Neural-network predictions:

a-Ge₅Si₁₁Te₅₉Se₂₅ by an ML model of a learned potential → dens. 4.78 g/cm^3
a-As₃₁Te₅₃S₁₆ by an ML model of a learned potential → dens. 5.01 g/cm^3
amorphous Ge37Sb6As6Se29Te22 by an ML model of a learned potential → dens. 4.99 g/cm^3
a-Si₀.₇₄Ta₀.₂₆O₁.₃₂₁N₀.₅₃₉ by an ML model of a learned potential → dens. 3.96 g/cm^3
a-(La₂O₃)₀.₅₂₁(Al₂O₃)₀.₁₈₈(SiO₂)₀.₂₉₁ by an ML model of a learned potential → dens. 5.09 g/cm^3
a-(Al₂O₃)₀.₆₁₃(SiO₂)₀.₂₄₂(SrO)₀.₁₄₅ by an ML model of a learned potential → dens. 2.98 g/cm^3
a-(SiO₂)₀.₉₁₉(La₂O₃)₀.₀₄₉(Ta₂O₅)₀.₀₃₂ by an ML model of a learned potential → dens. 2.82 g/cm^3
a-Si₀.₉₈La₀.₀₂O₁.₁₆₇N₀.₅₄₉ by an ML model of a learned potential → dens. 2.65 g/cm^3
a-Si₀.₅₆Sr₀.₂₉Y₀.₁₅O₁.₁₀₉N₀.₃₅ by an ML model of a learned potential → dens. 3.64 g/cm^3
amorphous Si62Al23Sr15 oxynitride with 8% N by an ML model of a learned potential → dens. 2.78 g/cm^3
a-Ge₁₀As₄₅Se₄₅ by an ML model of a learned potential → dens. 4.26 g/cm^3
amorphous Ge60Mg19Ti11Ta10 oxide by an ML model of a learned potential → dens. 4.00 g/cm^3
a-Ga₇Ge₄₄Sb₉S₄₀ by an ML model of a learned potential → dens. 4.07 g/cm^3
a-(Al₂O₃)₀.₃₄₂(MgO)₀.₅₁(TiO₂)₀.₁₄₈ by an ML model of a learned potential → dens. 3.03 g/cm^3
a-(Ga₂O₃)₀.₄₇(La₂O₃)₀.₄₁(Al₂O₃)₀.₁₂ by an ML model of a learned potential → dens. 5.03 g/cm^3
a-(SiO₂)₀.₇₆₅(La₂O₃)₀.₂₃₅ by an ML model of a learned potential → dens. 3.95 g/cm^3
amorphous Sb25Ge9S66 by an ML model of a learned potential → dens. 3.47 g/cm^3
a-Sb₇Te₈Se₈₅ by an ML model of a learned potential → dens. 4.46 g/cm^3
amorphous Ge28Sb14S58 by an ML model of a learned potential → dens. 3.43 g/cm^3
a-Ge₂₇As₅Te₅₀S₁₈ by an ML model of a learned potential → dens. 4.73 g/cm^3
a-Si₀.₉La₀.₁O₁.₄₁₈N₀.₃₅₅ by an ML model of a learned potential → dens. 2.87 g/cm^3
a-(Sc₂O₃)₀.₃₅₁(SiO₂)₀.₅₁₄(MgO)₀.₁₃₅ by an ML model of a learned potential → dens. 3.16 g/cm^3
amorphous Si90Sr10 oxynitride with 10% N by an ML model of a learned potential → dens. 2.55 g/cm^3
amorphous Al71Si23Ti6 oxide by an ML model of a learned potential → dens. 2.77 g/cm^3
amorphous Sc46Si33Al21 oxide by an ML model of a learned potential → dens. 3.08 g/cm^3
a-Ga₅₇Ge₃₂Te₁₁ by an ML model of a learned potential → dens. 4.93 g/cm^3
amorphous Sr38Si30Al24Ti8 oxide by an ML model of a learned potential → dens. 3.43 g/cm^3
a-(SiO₂)₀.₆₃₄(Al₂O₃)₀.₂₄₂(MgO)₀.₁₂₄ by an ML model of a learned potential → dens. 2.48 g/cm^3
a-(MgO)₀.₆₁(SiO₂)₀.₃₃(TiO₂)₀.₀₆ by an ML model of a learned potential → dens. 2.82 g/cm^3
a-Ga₁₂Ge₃₅Se₅₃ by an ML model of a learned potential → dens. 4.68 g/cm^3
a-As₂₃Sb₇Te₇₀ by an ML model of a learned potential → dens. 5.70 g/cm^3
a-Ge₃₆Si₈Sb₁₈Se₃₈ by an ML model of a learned potential → dens. 4.69 g/cm^3